Estimates for ideal, clean interfaces

fcc platinum(111)/zircon-type terbium vanadate (100) interface by surrogate r²SCAN+rVV10 (remark: this method failed a lab check: work of separation) -> work of separation per unit area 0.94 J/m^2
orthorhombic SrCaSi(100)/rhombohedral calcium carbonate (0001) interface by surrogate r²SCAN+rVV10 -> work of separation per unit area 0.79 J/m^2